Rough figures, taken from calculations and perturbed at random.

For the segregation energy ΔE_seg vs. bulk for S for Si in plane 4 (site 6, with 4 Si as neighbours) at a contact of amorphous Ti0.50Si0.50 on Si, wide sample 8, the approximate r2SCAN (VASP, relaxed, force limit: 0.01) value is -1.55 eV.
Property: W_sep; system: Pnma PdSi(111) on I-43d Th3Sb4(110) (remark: this method failed a lab check: work of separation); approximate r2SCAN+rVV10 value: about 1.8 J/m².
In the case of tantalum-vacancy-assisted migration of tantalum-site copper in bcc tantalum metal, the solute-vacancy binding energy (positive = attractive) from approximate r2SCAN meta-GGA is 0.3 eV.
The table lists the approximate HSE06 hybrid DFT complex binding energy for EF at midgap (energy cost of separating the pair) for the F_O-Si_Zn associate in zinc(II) oxide (ZnO) as -1.20 eV.
The predicted highest transition state energy for dopant hopping for arsenic-vacancy-assisted migration of arsenic-site phosphorus in gallium(III) arsenide (GaAs) (q = -1), using approximate r2SCAN meta-GGA, is 2.3 eV.
Within approximate HSE06 hybrid DFT, the energy at the In site in bulk InP relative to the main interface site for Sn in place of Ga or In at the interface of In0.5Ga0.5As on InP(001) (1.43×10¹⁴ per cm²) comes to 0.13 eV.
The entry for monolayer InSe stacked on monolayer SnS records the approximate r2SCAN+rVV10 with HSE06 band edges conduction-band edge of InSe above that of SnS as about -1.2 eV.
